Rough figures, taken from calculations and perturbed at random

monoclinic HfO2, N_O-V_O complex | approximate HSE06 | complex binding energy for total charge +1: 0.84 eV
Si in Fd-3m, interstitially diffusing As with charge +1, diamond-cubic | approximate HSE06 (remark: In r2SCAN a form with the displaced host atom further from the guest, or the host further rearranged, lies up to 0.1 eV below the lowest compact form) | long-range migration barrier (in all three dimensions): 0.43 eV
4H-SiC, Al substituting for Si and a single Si atom replacing C side by side | approximate HSE06 | binding energy (positive if they attract) (Al_Si(-1) + Si_C(0) → Al_Si–Si_C(-1)): -0.22 eV
diamond, O on C's site next to P on C's site | approximate HSE06 | depth of the +1/0 level below the CBM: 2.85 eV